{"compound": "ordered Hg0.5Mg0.5S", "space_group": "Pnma", "method": "ML-r²SCAN+rVV10", "estimated energy band gap [eV]": 1.81}
{"compound": "perovskite TlCrO3", "system": "absolute temperature 300 K", "method": "ML-r²SCAN+U", "κ_L (isotopically pure) [W/(m K)]": 6.0}
{"compound": "Zn7Bi3O2", "space_group": "Cmmm", "method": "ML-r²SCAN+rVV10", "plasma frequency ω_p [eV]": 3.75}
{"compound": "Fm-3m MgO(100) on R-3m BaSiF6(11-20)", "method": "ML-r²SCAN+rVV10 with HSE06 band edges", "band offset VBM(film) − VBM(substrate) [eV]": 3.94}